ML-DFT-r2SCAN gives Zn3Ga13 (space group Cm) an enthalpy of formation of 0.10 eV atom⁻¹.